Estimates, from a fitted model

Columns: ML-estimated volume per atom [Å³]; ML-estimated thermal conductivity [W m⁻¹ K⁻¹]; ML-estimated Debye temperature Θ_D [K]; ML-estimated bulk modulus [gigapascals]; ML-estimated highest phonon frequency [wavenumbers]
AlRhO3 is 9.3 12.5 635 241 730
Cd$_2$PO$_3$F is 13.8 1.56 275 73 980
Na2V2CuO7 (P21/c) is 13.2 2.22 376 51 960
Eu$_3$In$_2$Ag is 31 8.3 165 32.7 130
NaLu$_7$S$_{11}$ (Cmce, no. 64) is 23 1.97 255 74 350
LiPrSb$_2$ is 25 14.2 243 55 260
NaH5C5 is 10.2 2.49 323 12.7 3000
Ca$_2$GdInTe$_5$ is 32 0.83 183 33.8 210
KYO$_2$ is 15.9 6.6 463 85 470
ScN$_6$O$_6$ is 14.6 2.70 281 19.8 1900
Pt$_6$H$_2$F$_2$OS is 13.2 5.2 178 120 1400
NaVI$_4$O is 32 0.59 119 12.4 620
PbBe$_3$O$_4$ is 10.8 5.8 449 91 1000
BaPH$_{10}$C$_4$I$_3$O is 16.7 1.20 161 11.0 3000
NaIH$_2$O$_2$ is 15.7 1.04 215 19.9 2500
SrLa$_2$SnO$_6$ is 15.0 2.40 407 129 650